Estimates, from a fitted model

For each compound: ML-estimated band gap energy [eV]; ML-estimated thermal conductivity κ [W/(m K)]
HgS₀.₈₉Se₀.₁₁: 1.2 0.61
Ge₀.₉₅Te₀.₉Se₀.₁: 0.66 1.3
Mg₀.₃₆Zn₀.₆₄WO₄: 3.9 2.9
Be₀.₆Ba₀.₄Se: 3.3 1.8
Na3Gd4Sb3S12: 1.9 1.0
CsLaCaSe₃: 3.1 1.2
Sm₂Cu₂SiO₇: 2.4 3.0
BeTeBO₄: 4.3 4.1
Cs₂Na₀.₂₅Li₀.₇₅VO₄: 3.9 0.9
Tb₄GaPO₉: 5.0 1.9
Al₀.₁₇In₀.₈₃N: 1.5 22
C₀.₉₇Si₀.₀₃: 4.8 758
La₂Cd₃O₆ (Pnnm): 3.0 2.4
CdPdSO₆: 2.3 3.9
CdBiAsSe: 0.47 1.0
B₄BrCl₃O₄: 6.5 3.4
InI3Cl6: 2.1 0.65
LiCo1.8Fe0.2BiO5: 1.2 2.9
Tl₂Fe₂Cl₆: 3.0 0.75
Hf2RbF7: 4.2 3.9
NaZn₂AuO₄: 2.1 3.2
Na1.4Cs5.6Au5O2: 1.6 0.52
SrTePb₂Se₆: 1.0 0.49
Zn0.89Cd0.11Se: 2.5 4.8